| Compound | Space group | Method | Predicted smallest valence-to-conduction band separation at the same k-point [eV] |
|---|---|---|---|
| PbLa2ZrO7 | No. 40 | ML-HSE06 hybrid DFT | 3.48 |
| Na3Y2BiSe6 | No. 12 | ML-r²SCAN+rVV10 | 2.91 |